# Values estimated by a neural network for real and hypothetical materials (not calculations)

| crystal | method | remark | work of separation [J/m²] |
|---|---|---|---|
| AlN (11−20) with a Sn (100) overlayer | ML-r²SCAN+rVV10 | this method failed a lab check | 1.01 |
| PdCoO₂ (01−12) with a Pt₃Sn (111) overlayer | ML-r²SCAN+rVV10 | this method failed a lab check | 1.90 |
| LaAlO₃ (11−20) with a Sc (0001) overlayer | ML-r²SCAN+rVV10 | this method failed a lab check | 2.18 |
| ZnTiO₃ (0001) with an Os (0001) overlayer | ML-r²SCAN+rVV10 | this method failed a lab check | 1.20 |
| SnO (001) with a La (111) overlayer | ML-r²SCAN+rVV10 | this method failed a lab check | 1.05 |
| TiAl(101) on C(111) (diamond structure) | ML-r²SCAN+rVV10 | this method failed a lab check | 2.14 |
| V₂C (110) with a Rh (111) overlayer | ML-r²SCAN+rVV10 | this method failed a lab check | 4.99 |
| In(101) on KMgF3(110) (cubic perovskite structure) | ML-r²SCAN+rVV10 | this method failed a lab check | 0.35 |
| MgB₂ (10−11) with a Bi (0001) overlayer | ML-r²SCAN+rVV10 | this method failed a lab check | 0.90 |
| TeO₂ (100) with a Cu (111) overlayer | ML-r²SCAN+rVV10 | this method failed a lab check | 0.59 |
| TiAl-terminated Ti₃AlN (001) with a Sb (0001) overlayer | ML-r²SCAN+rVV10 | this method failed a lab check | 1.43 |
| rock salt-type TaN (001) with a Ca (111) overlayer | ML-r²SCAN+rVV10 | this method failed a lab check | 1.69 |